Approximate values from a learned model for known or invented materials (not simulated directly):

orthorhombic CrS4SnZn (#74) by ML-r2SCAN => heat capacity per unit mass at constant volume and 298 K 0.437 J g⁻¹ K⁻¹
tetragonal CuLuSe2 (#82) by ML-r2SCAN => heat capacity per unit mass at constant volume and 298 K 0.244 J g⁻¹ K⁻¹
monoclinic Br4H10MnO2P10 (#15) by ML-r2SCAN+rVV10 => heat capacity per unit mass at constant volume and 298 K 0.595 J g⁻¹ K⁻¹
orthorhombic B12Ge2Mg (#62) by ML-r2SCAN => heat capacity per unit mass at constant volume and 298 K 0.688 J g⁻¹ K⁻¹
monoclinic Bi2Mn2O7 (#12) by ML-r2SCAN => heat capacity per unit mass at constant volume and 298 K 0.341 J g⁻¹ K⁻¹
CuNb2(SbO4)2(OH)2 (P-1) by ML-r2SCAN+U => heat capacity per unit mass at constant volume and 298 K 0.463 J g⁻¹ K⁻¹
SrMg5Si3 (Cmcm) by ML-r2SCAN => heat capacity per unit mass at constant volume and 298 K 0.699 J g⁻¹ K⁻¹
Rb2PdH4 (P1) by ML-r2SCAN+rVV10 => heat capacity per unit mass at constant volume and 298 K 0.380 J g⁻¹ K⁻¹
BeSiP (C2/m) by ML-r2SCAN => heat capacity per unit mass at constant volume and 298 K 0.818 J g⁻¹ K⁻¹
monoclinic Al7BF28Rb4 (#10) by ML-r2SCAN => heat capacity per unit mass at constant volume and 298 K 0.712 J g⁻¹ K⁻¹
Zn3Ni13O16 (Pm-3n) by ML-r2SCAN+U => heat capacity per unit mass at constant volume and 298 K 0.522 J g⁻¹ K⁻¹
rhombohedral Be2F2O3RbSc (#167) by ML-r2SCAN => heat capacity per unit mass at constant volume and 298 K 0.676 J g⁻¹ K⁻¹
trigonal CuO6Pt2 (#162) by ML-r2SCAN+U => heat capacity per unit mass at constant volume and 298 K 0.304 J g⁻¹ K⁻¹
monoclinic As4Ca2In2Sr (#12) by ML-r2SCAN+rVV10 => heat capacity per unit mass at constant volume and 298 K 0.308 J g⁻¹ K⁻¹
rhombohedral RbS2Sm (#166) by ML-r2SCAN+rVV10 => heat capacity per unit mass at constant volume and 298 K 0.314 J g⁻¹ K⁻¹
orthorhombic Nd2O4Sr (#62) by ML-r2SCAN => heat capacity per unit mass at constant volume and 298 K 0.341 J g⁻¹ K⁻¹
rhombohedral manganese(II) chloride (#166) by ML-r2SCAN+U+rVV10 => heat capacity per unit mass at constant volume and 298 K 0.560 J g⁻¹ K⁻¹
Mg4BiAsO (I4mm) by ML-r2SCAN => heat capacity per unit mass at constant volume and 298 K 0.397 J g⁻¹ K⁻¹
CsK2BS3 (Pnma) by ML-r2SCAN => heat capacity per unit mass at constant volume and 298 K 0.492 J g⁻¹ K⁻¹
monoclinic Ba2Cr2O7 (#12) by ML-r2SCAN+U => heat capacity per unit mass at constant volume and 298 K 0.437 J g⁻¹ K⁻¹
monoclinic Ca2FeGa3O8 (#4) by ML-r2SCAN+U => heat capacity per unit mass at constant volume and 298 K 0.572 J g⁻¹ K⁻¹
tetragonal ErMg2O6Ta (#87) by ML-r2SCAN => heat capacity per unit mass at constant volume and 298 K 0.389 J g⁻¹ K⁻¹
tetragonal B2MoO6 (#136) by ML-r2SCAN => heat capacity per unit mass at constant volume and 298 K 0.640 J g⁻¹ K⁻¹
monoclinic B6O11Sr2 (#15) by ML-r2SCAN => heat capacity per unit mass at constant volume and 298 K 0.631 J g⁻¹ K⁻¹